Rough figures, taken from calculations and perturbed at random.

In the approximate r2SCAN+rVV10 with HSE06 band edges description of 1L-PbBi<sub>2</sub>Te<sub>4</sub>/1L-BiClTe, the ΔE<sub>c</sub> (PbBi<sub>2</sub>Te<sub>4</sub> relative to BiClTe) is about -0.01 eV.
Density functional theory with approximate r2SCAN+rVV10 with HSE06 band edges puts the ΔE<sub>c</sub> (Mo<sub>0.25</sub>W<sub>0.75</sub>S<sub>2</sub> relative to HfS<sub>2</sub>) for 1L-Mo<sub>0.25</sub>W<sub>0.75</sub>S<sub>2</sub>/1L-HfS<sub>2</sub> at 1.30 eV.
The predicted ΔE<sub>c</sub> (GaGeTe relative to PbI<sub>2</sub>) for 1L-GaGeTe/1L-PbI<sub>2</sub>, using approximate r2SCAN+rVV10 with HSE06 band edges, is 0.60 eV.
At the approximate r2SCAN+rVV10 with HSE06 band edges level, the ΔE<sub>c</sub> (antimonene relative to BiOBr) for 1L-antimonene/1L-BiOBr (remark: unreliable, as it has next to no gap) is 1.43 eV.
For the ΔE<sub>c</sub> (MoTeS relative to PtTeS) of 1L-MoTeS/1L-PtTeS, approximate r2SCAN+rVV10 with HSE06 band edges yields about 0.4 eV.
Applied to 1L-MoSi<sub>2</sub>N<sub>4</sub>/1L-PtTeS, approximate r2SCAN+rVV10 with HSE06 band edges gives the ΔE<sub>c</sub> (MoSi<sub>2</sub>N<sub>4</sub> relative to PtTeS) as about 1.54 eV.
The ΔE<sub>c</sub> (GaSe relative to CdPSe<sub>3</sub>) obtained with approximate r2SCAN+rVV10 with HSE06 band edges for 1L-GaSe/1L-CdPSe<sub>3</sub> is about 0.28 eV.
System: 1L-PtSeS/1L-Mo<sub>0.25</sub>W<sub>0.75</sub>Te<sub>2</sub>; functional: approximate r2SCAN+rVV10 with HSE06 band edges; ΔE<sub>c</sub> (PtSeS relative to Mo<sub>0.25</sub>W<sub>0.75</sub>Te<sub>2</sub>): -0.2 eV.
Within approximate r2SCAN+rVV10 with HSE06 band edges, the ΔE<sub>c</sub> (WSe<sub>2</sub> relative to TiNBr) for 1L-WSe<sub>2</sub>/1L-TiNBr (remark: unreliable, as it has next to no gap) comes to about 1.98 eV.
If you need the ΔE<sub>c</sub> (BiITe relative to WSi<sub>2</sub>N<sub>4</sub>) for 1L-BiITe/1L-WSi<sub>2</sub>N<sub>4</sub>, approximate r2SCAN+rVV10 with HSE06 band edges gives -1.74 eV.
System: ScOBr on WS2; functional: approximate r2SCAN+rVV10 with HSE06 band edges; ΔE<sub>c</sub> (ScOBr relative to WS<sub>2</sub>): 0.82 eV.
Within approximate r2SCAN+rVV10 with HSE06 band edges, the ΔE<sub>c</sub> (MoSe<sub>2</sub> relative to In<sub>2</sub>Se<sub>3</sub>-down) for 1L-MoSe<sub>2</sub>/1L-In2Se3-down comes to about 0.1 eV.
This section concerns 1L-CaI<sub>2</sub>/1L-SnS<sub>2</sub>, whose ΔE<sub>c</sub> (CaI<sub>2</sub> relative to SnS<sub>2</sub>) in approximate r2SCAN+rVV10 with HSE06 band edges is about 2.3 eV.
In the approximate r2SCAN+rVV10 with HSE06 band edges description of 1L-PtSTe/1L-phosphorene, the ΔE<sub>c</sub> (PtSTe relative to phosphorene) is -0.12 eV.
Based on approximate r2SCAN+rVV10 with HSE06 band edges, the ΔE<sub>c</sub> (ScOBr relative to WS<sub>2</sub>) for 1L-ScOBr/1L-WS<sub>2</sub> is estimated at 0.72 eV.
With approximate r2SCAN+rVV10 with HSE06 band edges, the ΔE<sub>c</sub> (MoTeS relative to SbI<sub>3</sub>) for 1L-MoTeS/1L-SbI<sub>3</sub> is about -0.50 eV.
In the case of 1L-Mo<sub>0.75</sub>W<sub>0.25</sub>S<sub>2</sub>/1L-MoTe<sub>2</sub>, the ΔE<sub>c</sub> (Mo<sub>0.75</sub>W<sub>0.25</sub>S<sub>2</sub> relative to MoTe<sub>2</sub>) from approximate r2SCAN+rVV10 with HSE06 band edges is about -0.15 eV.
